{"formula": "LaCuO2", "sg": "R-3m", "case": "N on O's site", "xc": "ML-HSE06", "remark": "further charges may be stable", "(-1/0) defect level above the top of the valence band [eV]": 1.61}
{"formula": "actinium chloride (AcCl3)", "sg": "P6_3/m", "case": "Se atom occupying a Cl lattice site", "xc": "ML-r²SCAN+rVV10 with HSE06 band edges", "remark": "further charges may be stable", "(-1/0) defect level above the top of the valence band [eV]": 2.76}
{"formula": "rubidium magnesium fluoride (RbMgF3)", "sg": "P6_3/mmc", "case": "S atom occupying a F lattice site", "xc": "ML-r²SCAN with HSE06 band edges", "remark": "further charges may be stable", "(-1/0) defect level above the top of the valence band [eV]": 5.26}
{"formula": "zinc sulfide (ZnS)", "sg": "F-43m", "case": "P atom occupying a S lattice site", "xc": "ML-r²SCAN with HSE06 band edges", "remark": "further charges may be stable", "(-1/0) defect level above the top of the valence band [eV]": 1.01}
{"formula": "ordered Sn0.25Ge0.75O2", "sg": "Immm", "case": "I atom occupying an O lattice site", "xc": "ML-HSE06", "remark": "further charges may be stable", "(-1/0) defect level above the top of the valence band [eV]": 3.41}
{"formula": "iridium disulfide (IrS2)", "sg": "Pnma", "case": "P atom occupying a S lattice site", "xc": "ML-r²SCAN with HSE06 band edges", "remark": "further charges may be stable", "(-1/0) defect level above the top of the valence band [eV]": 0.00}
{"formula": "Mg3HgS4", "sg": "P-43m", "case": "S on Hg's site", "xc": "ML-HSE06", "remark": "further charges may be stable", "(-1/0) defect level above the top of the valence band [eV]": 2.16}
{"formula": "zinc hexafluorostannate (ZnSnF6)", "sg": "R-3", "case": "Te atom occupying a F lattice site", "xc": "ML-HSE06", "remark": "further charges may be stable", "(-1/0) defect level above the top of the valence band [eV]": 4.95}
{"formula": "LiSi2N3", "sg": "Cmc2_1", "case": "Fe atom occupying a Li lattice site", "xc": "ML-r²SCAN with HSE06 band edges", "remark": "further charges may be stable", "(-1/0) defect level above the top of the valence band [eV]": 5.20}
{"formula": "Cu2O", "sg": "Pn-3m", "case": "N on O's site", "xc": "ML-r²SCAN with HSE06 band edges", "remark": "further charges may be stable", "(-1/0) defect level above the top of the valence band [eV]": 0.60}
{"formula": "CuAlSnTe4", "sg": "I-4", "case": "Al on Sn's site", "xc": "ML-r²SCAN+rVV10 with HSE06 band edges", "remark": "further charges may be stable", "(-1/0) defect level above the top of the valence band [eV]": 0.01}
{"formula": "Mg2ZnO3", "sg": "Cmc2_1", "case": "Li atom occupying a Zn lattice site", "xc": "ML-DD-RSH-CAM", "remark": "further charges may be stable", "(-1/0) defect level above the top of the valence band [eV]": 2.56}